Surrogate-model predictions

1. wurtzite AlN (P63mc), C on N's site next to Mn on Al's site: estimated HSE binding energy (positive if they attract) (Fermi level at the valence band's top) -0.28 eV
2. HfO<sub>2</sub> (Pca2<sub>1</sub>), lutetium–zirconium complex (LuHf–ZrHf): estimated HSE binding energy (positive if they attract) (Lu_Hf(+1) + Zr_Hf(0) → Lu_Hf–Zr_Hf(+1)) 0.01 eV
3. zinc-blende GaAs (F-43m), Nb on Ga's site next to interstitial Li: estimated HSE binding energy (positive if they attract) (Nb_Ga(+2) + Li_i(+1) → Nb_Ga–Li_i(+3)) -0.55 eV
4. ZrSiO<sub>4</sub> (I4<sub>1</sub>/amd), gallium–lutetium complex (GaZr–LuZr): ML-predicted HSE binding energy (positive if they attract) (Fermi level at the valence band's top) 0.59 eV
5. wurtzite ZnO (P6<sub>3</sub>mc), beryllium–tin complex (BeZn–SnZn): ML-predicted HSE binding energy (positive if they attract) (Be_Zn(0) + Sn_Zn(+1) + e⁻ → Be_Zn–Sn_Zn(0)) 0.2 eV
6. zincblende zinc(II) sulfide (F-43m, No. 216), phosphorus incorporated on the zinc sublattice neighboring boron incorporated on the zinc sublattice: ML-predicted HSE binding energy (positive if they attract) (between neutral defects) 1.97 eV
7. 2H-MoS<sub>2</sub>, chlorine–silicon complex (ClS–SiMo): ML-HSE binding energy (positive if they attract) (Cl_S(+1) + Si_Mo(-2) → Cl_S–Si_Mo(-1)) 1.43 eV
8. 4H-SiC, phosphorus–rhenium complex (PSi–ReSi): ML-HSE binding energy (positive if they attract) (Fermi level at the valence band's top) -1.32 eV
9. hafnon (HfSiO<sub>4</sub>), silver–barium complex (AgHf–BaSi): surrogate HSE binding energy (positive if they attract) (Ag_Hf(-1) + Ba_Si(0) → Ag_Hf–Ba_Si(-1)) 1.89 eV
10. zinc-blende GaP (F-43m), Te on P's site next to interstitial Ni: estimated HSE binding energy (positive if they attract) (Te_P(+1) + Ni_i(0) → Te_P–Ni_i(+1)) 0.06 eV
11. monoclinic ZrO2 (P21/c), N on O's site next to Zn on Zr's site: surrogate HSE binding energy (positive if they attract) (N_O(-1) + Zn_Zr(-2) → N_O–Zn_Zr(-3)) -0.44 eV
12. θ-Al<sub>2</sub>O<sub>3</sub> (C2/m), hafnium–sodium complex (Hf<sub>Al</sub>–Na<sub>i</sub>): surrogate HSE binding energy (positive if they attract) (Hf_Al(+1) + Na_i(+1) → Hf_Al–Na_i(+2)) -0.41 eV
13. rutile TiO<sub>2</sub> (P4<sub>2</sub>/mnm), chlorine–nickel complex (Cl<sub>O</sub>–Ni<sub>i</sub>): surrogate HSE binding energy (positive if they attract) (between neutral defects) 0.09 eV
14. wurtzite GaN (P63mc), Lu on Ga's site next to interstitial Cu: estimated HSE binding energy (positive if they attract) (Lu_Ga(0) + Cu_i(+2) → Lu_Ga–Cu_i(+2)) 0.23 eV
15. β-Ga<sub>2</sub>O<sub>3</sub>, germanium–strontium complex (GeGa–SrGa): ML-HSE binding energy (positive if they attract) (between neutral defects) 3.79 eV
16. cassiterite (SnO<sub>2</sub>), calcium–chlorine complex (Ca<sub>Sn</sub>–Cl<sub>i</sub>): ML-HSE binding energy (positive if they attract) (Ca_Sn(-1) + Cl_i(+1) → Ca_Sn–Cl_i(0)) 1.71 eV
17. zinc-blende SiGe (F-43m), Ga on Si's site next to Mg on Ge's site, an ordered alloy: ML-estimated HSE binding energy (positive if they attract) (Ga_Si(-1) + Mg_Ge(0) + h⁺ → Ga_Si–Mg_Ge(0)) 0.64 eV
18. alpha-quartz GeO<sub>2</sub> (P3<sub>1</sub>21), aluminum–carbon complex (AlGe–CO): ML-estimated HSE binding energy (positive if they attract) (between neutral defects) 1.87 eV
19. bixbyite In<sub>2</sub>O<sub>3</sub> (Ia-3), germanium–phosphorus complex (GeIn–PIn): ML-estimated HSE binding energy (positive if they attract) (between neutral defects) 0.36 eV
20. rhombohedral LaAlO<sub>3</sub> (R-3c), boron–gallium complex (BLa–GaLa): surrogate HSE binding energy (positive if they attract) (B_La(-2) + Ga_La(-2) → B_La–Ga_La(-4)) 0.57 eV
21. alpha-quartz SiO<sub>2</sub> (P3<sub>2</sub>21), beryllium–hydrogen complex (Be<sub>Si</sub>–H<sub>i</sub>): ML-estimated HSE binding energy (positive if they attract) (Fermi level at mid-gap) 3.97 eV
22. sinoite (Si<sub>2</sub>N<sub>2</sub>O), germanium–phosphorus complex (GeSi–PSi): ML-estimated HSE binding energy (positive if they attract) (between neutral defects) 0.67 eV
23. InGaZnO4 (P2/m), Li on Zn's site next to Si on Zn's site, an ordered alloy: ML-estimated HSE binding energy (positive if they attract) (Fermi level at the valence band's top) 0.08 eV
24. 2H-WSe<sub>2</sub>, carbon–chlorine complex (CSe–ClSe): ML-HSE binding energy (positive if they attract) (C_Se(0) + Cl_Se(+1) → C_Se–Cl_Se(+1)) 0.15 eV